ScAuSn(110)/AgScO$_{2}$(01-12) stack; ML-r²SCAN+rVV10 (remark: this method failed a lab check); work of separation: 1.67 J/m²
Ca3Sn2N2 [P21/m], (101) surface; ML-r2SCAN; surface energy: 0.75 J/m²
a-Zr$_{0.85}$Al$_{0.15}$O$_{x}$N$_{y}$ (N/(N+O) = 0.66); ML-r²SCAN+rVV10 (remark: a learned potential made the glass); Young's modulus: 154 GPa
Zr$_{2}$AuMo [P4/mmm, no. 123]; ML-r2SCAN; formation energy: -0.35 eV per atom
Mn2TiO2 [P2/m]; ML-r2SCAN; predicted band gap: 0.00 eV
amorphous Al$_{0.9}$Ba$_{0.1}$O$_{1.05}$N$_{0.26}$ on a SiGe substrate; ML-r²SCAN with hybrid band edges (remark: a learned potential made the glass; this method failed a lab check); electron barrier: 1.85 eV
C12H16N2O2S [P-1], Pm on H's site, in the growth that favours it most; ML-r²SCAN with HSE06 band edges (remark: further charges may be stable); formation energy with Fermi level in mid gap: 4.48 eV
Y$_{5}$RhO$_{4}$ [P4/mmm, no. 123]; ML-r2SCAN; formation energy: -2.67 eV per atom
amorphous La76Si14Al10 oxide; ML-r²SCAN+rVV10 (remark: a learned potential made the glass); density: 5.65 g/cm³
SiV$_{5}$O$_{12}$ [P1, no. 1]; ML-r²SCAN+U; shear modulus: 84 GPa
Cs$_{2}$LiSb [Cmcm, no. 63], neutral Li vacancy, Li-rich growth conditions; ML-r2SCAN; formation energy: 1.49 eV
SrB$_{2}$S$_{4}$ [P6$_{3}$/mmc, no. 194]; ML-r²SCAN+rVV10 (remark: without LO-TO splitting); highest zone-center phonon frequency: 980 cm⁻¹
Ca2TeS4 [Pnma]; ML-r²SCAN+rVV10 (remark: without LO-TO splitting); highest zone-center phonon frequency: 360 cm⁻¹
TiSn15S32 [R-3m], (10-17) surface; ML-r2SCAN; ionization potential: 6.00 eV
NbIr(110)/Ca$_{3}$BN$_{3}$(110) stack; ML-r²SCAN+rVV10 (remark: this method failed a lab check); work of separation: 2.13 J/m²
In2AsP [I-42d], C on P's site, in the growth that favours it most; ML-r²SCAN+rVV10 with HSE06 band edges (remark: further charges may be stable); formation energy with Fermi level in mid gap: 2.42 eV
KMg$_{2}$InO$_{4}$ [P2/m, no. 10], (0 0 1) facet; ML-r²SCAN+rVV10; surface energy: 0.93 J/m²
monolayer GaS supported on TaSe$_{2}$; ML-r²SCAN+rVV10 with HSE06 band edges (remark: this method failed a lab check); electron barrier: 1.95 eV
Y$_{3}$Au$_{3}$In$_{8}$ [C2/m, no. 12]; ML-r2SCAN; formation energy: -0.51 eV per atom
GeScRhPd6 [R3], (11-20) surface; ML-r2SCAN; surface energy: 1.63 J/m²
RbTa$_{3}$O$_{6}$(TeO$_{3}$)$_{2}$ [Pbcm, no. 57], (0 0 1) facet; ML-r2SCAN; ionization potential: 6.03 eV
HfTi$_{2}$SnC [P4/mmm, no. 123], (1 1 1) facet; ML-r2SCAN; work function: 4.32 eV
Zr$_{3}$GeO$_{8}$(001) contacted by TiAlN$_{2}$(001) [rock salt (100)]; ML-r²SCAN+rVV10 with HSE06 band edges (remark: this method failed a lab check); electron barrier: 1.11 eV
CuAs$_{4}$N$_{3}$Br [Pbcm, no. 57]; ML-r²SCAN+rVV10; mean electron effective mass: 1.40 electron masses
crystalline AgTi on amorphous ZrO2 with 2 O/nm² between them; ML-r2SCAN (remark: a learned potential made the glass; this method failed a lab check); effective work function: 3.65 eV
Im-3m V(100) on Pm-3m BaSnO3(100); ML-r²SCAN+rVV10 (remark: this method failed a lab check); work of separation: 4.12 J/m²
Cs$_{3}$YBi$_{2}$S$_{6}$ [C2/m, no. 12], neutral Bi vacancy, Bi-rich growth conditions; ML-r²SCAN+rVV10; formation energy: 4.44 eV
amorphous Ti0.7Mn0.3O2 on GaN; ML-r²SCAN with hybrid band edges (remark: a learned potential made the glass; this method failed a lab check); electron barrier: 0.55 eV
Ca$_{7}$LaY$_{4}$SiSn$_{7}$ [P4/nmm, no. 129]; ML-r2SCAN; predicted band gap: 0.00 eV
amorphous WO$_{3}$/Na$_{2}$O/BaO-doped SiO$_{2}$ (10.8 mol% WO$_{3}$, 8.1 mol% Na$_{2}$O and 5.4 mol% BaO); ML-r²SCAN+rVV10 (remark: a learned potential made the glass); Young's modulus: 51.3 GPa
stack of two TaMn$_{2}$Te$_{3}$ monolayers; ML-r²SCAN+rVV10 (remark: this method failed a lab check); work of separation: 0.333 J/m²
Mg$_{3}$(PO$_{4}$)(OH)$_{4}$ [Pnma, no. 62]; ML-r²SCAN+U; shear modulus: 51 GPa